Surrogate-model predictions

[surrogate HSE06] monoclinic HfO2, Na on Hf's site next to interstitial Cu: binding energy associated with Na_Hf(-1) + Cu_i(+2) → Na_Hf–Cu_i(+1) = 1.24 eV
[ML-HSE06] 4H-SiC, Ta substituting for C in the first coordination shell of the C_Si substitutional defect (remark: shallow levels aren't counted): (+1/0) level measured from the valence band maximum = 2.32 eV
[surrogate r2SCAN] silicon, mobile interstitial Re [+1]: hopping barrier for long-range diffusion = 1.45 eV
[ML-estimated HSE06] monoclinic ZrO2 (space group P21/c), complex of the Cu_Zr substitutional defect and Ti on the Zr sublattice at nearest-neighbour separation: association energy for Cu_Zr(-3) + Ti_Zr(-1) → Cu_Zr–Ti_Zr(-4) = -0.29 eV
[ML-estimated HSE06] alpha-Al2O3 (space group R-3c), nearest-neighbour configuration of substitutional La on the Al site and substitutional Fe on the Al site (remark: shallow levels aren't counted): transition level for 0/-1 relative to the VBM = 4.3 eV
[ML-HSE06] wurtzite GaN, single Cl atom replacing N adjacent to the F-on-N substitution: binding energy associated with Cl_N(+2) + F_N(+2) → Cl_N–F_N(+4) = -1.49 eV